Surrogate-model predictions

formula; functional; work of separation (WoS) [J m-2]
niobium(111) on iridium(110); estimated r²SCAN+rVV10; 6.2
disilicon dinitride oxide (010) on sodium nitrate (0001); estimated r²SCAN+rVV10; 1.3